Surrogate-model predictions

hexagonal AlB₂(0001) on L12 ThRh₃(111) by surrogate r2SCAN+rVV10 → work of separation W_sep 4.69 J m⁻²
rhombohedral Ni₃S₂(10-11) on bcc Ta(110) by surrogate r2SCAN+rVV10 → work of separation W_sep 3.7 J m⁻²
L12 NbRh₃(111) on trigonal SiO₂(10-10) by surrogate r2SCAN+rVV10 (remark: this method failed a lab check: work of separation) → work of separation W_sep 3.12 J m⁻²
Pnma Nb2C(100) on P-3m1 SrZn2As2(10-11) by surrogate r2SCAN+rVV10 (remark: this method failed a lab check: work of separation) → work of separation W_sep 1.82 J m⁻²